Estimates from a network trained on simulations for materials that may not exist (not first-principles results):

* Sm3YO6 [#206]: ML-DFT (r2SCAN) shear modulus 59 GPa
* TaFeCoReSi8 [#187], (10-10)-oriented surface: ML-RPBE adsorption energy of O by RPBE -1.01 eV
* La16Bi16O47S [#1]: ML-DFT (r2SCAN) hole mass 6.5 m_e
* ordered AlSb0.875P0.125 [#216], Sb interstitial: ML-r²SCAN with HSE06 band edges (remark: further charges may be stable) transition level above valence band (0/-1) 0.88 eV
* Hf2Cr4Ge3C3 [#15], (010)-oriented surface: an ML model of the study of adsorption in HSE06+D4 (starting from r²SCAN's structures) adsorption energy of H by HSE06+D4 -0.55 eV
* Ca2Co(SeO3)3 [P-1], at 300 K: ML-r²SCAN+U isotopically pure lattice thermal conductivity 1.69 W/(m K)
* strontium germanate/LaAlxGa1−xO3 (x = 0.5) heterojunction, strained to BaTiO3 (001): an ML model of a dielectric-dependent hybrid + SOC (remark: this method failed a lab check) electron barrier from the first layer into the second 3.29 eV
* C12H14O6 [P21/c]: ML-r²SCAN, averaged at 300 K, over all directions mean hole mass 6.8 mₑ
* SrSn2PtO6 [P21/c]: ML-DFT (r2SCAN) mean electron effective mass 0.53 m_e
* MgCu2P5O15 [P-1], temperature: 300: ML-DFT (r2SCAN) mean lattice thermal conductivity with one isotope of each element at 300 K by the Boltzmann equation in r2SCAN 2.23 W/(m K)
* CaGaAlO4 [#74], (110)-oriented surface: ML-r²SCAN+rVV10 ionization energy 5.50 eV
* Y3Al3Co7Cu2 [#123]: ML-DFT (r2SCAN) formation energy -0.21 eV/atom
* 1L-SnS2 contacted by tantalum carbide (100): ML-r²SCAN+rVV10 with HSE06 band edges (remark: this method failed a lab check) electron barrier 0.14 eV
* cobalt digermanide (201)/barium hexafluorogermanate (10-10) interface: ML-r²SCAN+rVV10 (remark: this method failed a lab check) work of separation 0.30 J/m²
* Al0.625Ga0.375As0.8125P0.1875/germanium heterojunction, strained to InP (001): ML-HSE06 + SOC (remark: this method failed a lab check) electron barrier from the first layer into the second -0.39 eV
* film of molybdenum(110) on rock salt-type potassium bromide (001): ML-r²SCAN+rVV10 (remark: this method failed a lab check) work of separation 0.47 J/m²
* CBTS [#152], Ge substitutional on Sn, in the growth that favours it most: ML-r²SCAN with HSE06 band edges (remark: further charges may be stable) formation energy with Fermi level in mid gap -0.06 eV
* rubidium perchlorate [#180], (11-21)-oriented surface, from the bulk band edges: ML-hybrid DFT (HSE06) ionization energy 8.80 eV
* CoCe2O5 [#160]: ML-r²SCAN+U hole mass 5.4 m_e
* magnesium scandium sulfide [#74]: ML-DFT (r2SCAN) hole mass 0.89 m_e
* Al3RuO [#63], (010)-oriented surface: ML-r²SCAN+rVV10 surface energy 1.11 J/m2
* Cu2In3Br8 [#12]: ML-r²SCAN+rVV10 estimated band gap 0.00 eV
* tungsten oxytetrachloride [#79], (110)-oriented surface: ML-DFT (r2SCAN) ionization energy 8.18 eV
* ordered Mg0.25Hg0.75Te [#215], Mg hopping between interstitial positions, ion charge: 2, path: the easiest: ML-r²SCAN+rVV10 on a learned potential's paths migration barrier 0.64 eV